Machine-learning estimates, not calculations

estimated r2SCAN+rVV10 gives VRh3(111) [Pm-3m] grown on Ti3SiC2(0001) [P6_3/mmc] a W_sep of 5.16 J/m².

estimated r2SCAN+rVV10 gives Ti5Al2C3(0001) [R-3m] grown on LiO(0001) [P6_3/mmc] (remark: this method failed a lab check: work of separation) a W_sep of 10.67 J/m².

estimated r2SCAN+rVV10 gives CoSi(001) (FeSi structure) covered by Na(110) (remark: this method has passed no lab check, and failed one on pairs that react) a W_sep of 1.4 J/m².

estimated r2SCAN+rVV10 gives Cmcm VB(001) on P63/mmc Hf(0001) a W_sep of 5.21 J/m².

estimated r2SCAN+rVV10 predicts that Nb4AlC3(0001) [P6_3/mmc] grown on Si(110) [Fd-3m] (remark: this method failed a lab check: work of separation) has a W_sep of 3.93 J/m².

estimated r2SCAN+rVV10 gives MoB2(01−12) (rhombohedral MoB2 structure) covered by TiAl(101) (remark: this method has passed no lab check, and failed one on pairs that react) a W_sep of 3.92 J/m².

estimated r2SCAN+rVV10 gives Ba3SnO(100) [Pm-3m] grown on Ta2GaC(0001) [P6_3/mmc] a W_sep of 2.09 J/m².

estimated r2SCAN+rVV10 gives Cmmm BiTi8O7(010) on Fdd2 Sr3As4(010) (remark: this method failed a lab check: work of separation) a W_sep of 1.12 J/m².